Estimated by a model fitted to DFT

| Formula | Symmetry | System | Functional | Remark | Result |
|---|---|---|---|---|---|
| polar orthorhombic hafnia | Pca2_1 | interstitial Cu atom neighboring Lu replacing Hf | ML-predicted HSE06 | - | binding energy (positive if they attract) (between neutral defects) 4.91 eV |
| 2H-WS2 | P63/mmc | Al on W's site next to interstitial Cl | estimated HSE06 | - | binding energy (positive if they attract) (Al_W(-2) + Cl_i(0) → Al_W–Cl_i(-2)) 1.82 eV |
| cubic gallium phosphide | - | S replacing P neighboring Mn replacing Ga | ML-predicted HSE06 | - | binding energy (positive if they attract) (Fermi level at the conduction band's bottom) 1.29 eV |
| sinoite (disilicon dinitride oxide) | - | interstitial Co atom neighboring S replacing O | ML-HSE06 | shallow levels aren't counted | transition level above valence band (+2/+1) 1.13 eV |
| zinc-blende indium phosphide | - | Sr replacing In neighboring Ge replacing In | surrogate HSE06 | - | binding energy (positive if they attract) (Ge_In(+1) + Sr_In(-1) → Ge_In–Sr_In(0)) 0.46 eV |
| zinc-blende GeSi | - | Sn replacing Ge neighboring Ga replacing Ge, ordered alloy | estimated HSE06 | - | binding energy (positive if they attract) (between neutral defects) 0 eV |
| zinc-blende aluminum arsenide | - | diffusion of the C_As-Vac_As complex, charge state 0 | ML-estimated r2SCAN | - | migration barrier 2.61 eV |
| alpha-quartz silica | P3_221 | P replacing Si neighboring Fe replacing Si | ML-predicted HSE06 | shallow levels aren't counted | transition level above valence band (0/-2) 6.72 eV |
| HfZrO4 | Pc | Sc on Zr's site next to Y on Zr's site, an ordered alloy | ML-HSE06 | - | binding energy (positive if they attract) (between neutral defects) 0.9 eV |
| alpha-germanium | - | interstitial F atom neighboring a substitutional N dopant | surrogate HSE06 | - | binding energy (positive if they attract) (N_Ge(+1) + F_i(-1) → N_Ge–F_i(0)) 1.13 eV |
| zinc-blende gallium arsenide | F-43m | interstitial C atom neighboring Cl replacing As | surrogate HSE06 | shallow levels aren't counted | transition level above valence band (+2/+1) 0.36 eV |
| hexagonal lanthana | P-3m1 | Sn replacing La neighboring F replacing O | ML-predicted HSE06 | shallow levels aren't counted | transition level above valence band (0/-2) 4.66 eV |
| β-gallium(III) oxide | C2/m | interstitial Li atom neighboring the Ga self-interstitial | ML-HSE06 | - | binding energy (positive if they attract) (Ga_i(+1) + Li_i(+1) + 2 e⁻ → Ga_i–Li_i(0)) -0.02 eV |
| baddeleyite (zirconium dioxide) | - | La replacing Zr neighboring Cu replacing Zr | ML-predicted HSE06 | - | binding energy (positive if they attract) (Cu_Zr(-3) + La_Zr(-1) → Cu_Zr–La_Zr(-4)) -0.1 eV |
| wurtzite aluminum nitride | P6_3mc | Cl replacing N neighboring As replacing N | estimated HSE06 | shallow levels aren't counted | transition level below conduction band (+3/+2) 5.12 eV |
| wurtzite gallium nitride | P6_3mc | interstitial Cr atom neighboring a N vacancy defect | surrogate HSE06 | - | binding energy (positive if they attract) (v_N(0) + Cr_i(0) → v_N–Cr_i(0)) 2.5 eV |